rhombohedral MgWN2 (R3m), interstitial Ag atom by an ML model of the study of a defect (r2SCAN, against HSE06's band edges) (remark: further charges may be stable) → mid-gap defect formation energy in the most favourable chemical-potential limit 7.87 eV
KVMoF6 (P312) by ML-r2SCAN+U → electron effective mass 0.96 mₑ
ZrCu2 (I4/mmm), (001) surface by ML-r2SCAN → WF 4.77 eV
cubic ordered Mg0.25Zn0.75Te (P-43m), Zn vacancy diffusion, ion charge: 2, path: the easiest by ML-r2SCAN+rVV10 on a learned potential's paths → E_mig 1.11 eV